crystal, symmetry, case, functional, mean electron mass [m_e]
tetragonal K2MgF4, I4/mmm, -, ML-r2SCAN, 0.56
Cd2ZrS4, P4122, -, ML-r2SCAN, 0.46
orthorhombic BaCa2H6, Immm, -, ML-r2SCAN, 0.55
monoclinic Rb3TiPO6, C2/m, -, ML-r2SCAN, 7.8
monoclinic AlIBr2, C2/m, carriers: electrons, ML-HSE06 with spin-orbit coupling where it matters, 0.64
Cu2Fe3Ta(PO4)6, C2/m, -, ML-r2SCAN+U, 18.2
orthorhombic LiZn2F5, Cmcm, -, ML-r2SCAN, 0.53
monoclinic LaSb3S6, P2_1/m, -, ML-r2SCAN, 0.59
rhombohedral CsNaLi7Sb3, R3m, -, ML-r2SCAN+rVV10, 0.40
trigonal BaThTeO6, P312, -, ML-r2SCAN, 0.67
tetragonal V2Zn3CdBi2O12, P4_2nm, -, ML-r2SCAN, 2.9
orthorhombic Sb(SH)S, Pnma, -, ML-r2SCAN+rVV10, 0.47